According to ML-r²SCAN on a learned potential's paths, N migration by the vacancy mechanism in Nd2YTaN4 (space group C2/c) (path: the easiest) has a migration barrier of 2.66 eV.